* Si0.69Ti0.31OxNy glass (N/(N+O) = 0.1): ML-r2SCAN (remark: a learned potential made the glass) static k value 7.17
* Ge24Se54Si22 glass: ML-r2SCAN (remark: a learned potential made the glass) static k value 11.2
* B0.49Si0.39Hf0.12OxNy glass (N/(N+O) = 0.72): ML-r2SCAN (remark: a learned potential made the glass) static k value 7.9
* amorphous Si73Al27 oxynitride with 71% N: ML-r2SCAN (remark: a learned potential made the glass) static k value 8.3
* amorphous Hf43Pt36Si21 oxide: ML-r2SCAN (remark: a learned potential made the glass) static k value 12.7
* amorphous Si60P37B3 oxide: ML-r2SCAN (remark: a learned potential made the glass) static k value 4.21
* In0.91W0.06Ga0.03O1.59 glass: ML-r2SCAN (remark: a learned potential made the glass) static k value 17.0
* amorphous Ir67Ge33 oxide: ML-r2SCAN (remark: a learned potential made the glass) static k value 11.4
* amorphous Si64O26N10 at 2.439 g/cm³: ML-r2SCAN (remark: a learned potential made the glass) static k value 12.3
* Zn0.79Sn0.12Pb0.09O1.12 glass: ML-r2SCAN (remark: a learned potential made the glass) static k value 14.4
* Mg0.46Al0.35P0.19O1.46 glass: ML-r2SCAN (remark: a learned potential made the glass) static k value 7.9
* amorphous Zr59Ti22Al19 oxide: ML-r2SCAN (remark: a learned potential made the glass) static k value 21.7
* Ta0.78Si0.15Zr0.07O2.39 glass: ML-r2SCAN (remark: a learned potential made the glass) static k value 15.6
* Nb0.52Ti0.28Ta0.12Si0.08O2.32 glass: ML-r2SCAN (remark: a learned potential made the glass) static k value 22.0
* Si0.63La0.3B0.07OxNy glass (N/(N+O) = 0.39): ML-r2SCAN (remark: a learned potential made the glass) static k value 12.4
* In0.52Ge0.29Si0.19O1.74 glass: ML-r2SCAN (remark: a learned potential made the glass) static k value 11.0
* amorphous La86Si14 oxynitride with 50% N: ML-r2SCAN (remark: a learned potential made the glass) static k value 27.9
* Ge26Se32Si42 glass: ML-r2SCAN (remark: a learned potential made the glass) static k value 13.5
* Si0.53B0.4K0.07O1.695 glass: ML-r2SCAN (remark: a learned potential made the glass) static k value 4.13
* amorphous Sn70In15Mg15 oxide: ML-r2SCAN (remark: a learned potential made the glass) static k value 14.4
* Ge46In14Te40 glass: ML-r2SCAN (remark: a learned potential made the glass) static k value 29.5
* La0.52Ti0.38Y0.1O1.69 glass: ML-r2SCAN (remark: a learned potential made the glass) static k value 23.6
* Si0.82B0.18OxNy glass (N/(N+O) = 0.65): ML-r2SCAN (remark: a learned potential made the glass) static k value 6.51
* Ti0.54Mg0.23La0.17Sn0.06OxNy glass (N/(N+O) = 0.2): ML-r2SCAN (remark: a learned potential made the glass) static k value 24.3
* B0.48Nb0.38La0.14O1.88 glass: ML-r2SCAN (remark: a learned potential made the glass) static k value 13.2
* Sb51Se16Sn17Te16 glass: ML-r2SCAN (remark: a learned potential made the glass) static k value 41.8
* Ge0.51Hf0.28Zr0.13Si0.08O2 glass: ML-r2SCAN (remark: a learned potential made the glass) static k value 10.7
* amorphous Hf41Al31Si28 oxide: ML-r2SCAN (remark: a learned potential made the glass) static k value 10.5
* In0.83Ge0.09B0.08O1.545 glass: ML-r2SCAN (remark: a learned potential made the glass) static k value 15.0
* amorphous Y47Zr34Hf19 oxide: ML-r2SCAN (remark: a learned potential made the glass) static k value 20.8
* Si0.84La0.16OxNy glass (N/(N+O) = 0.42): ML-r2SCAN (remark: a learned potential made the glass) static k value 9.3
* As19Ge22Si10Te49 glass: ML-r2SCAN (remark: a learned potential made the glass) static k value 19.3